Surrogate-model predictions

ML-predicted HSE06 gives the B_Mo-Y_Mo complex in 2H-MoS2 (P63/mmc) (remark: shallow levels aren't counted) a ε(-1/-2) referenced to the valence band edge of 0.64 eV.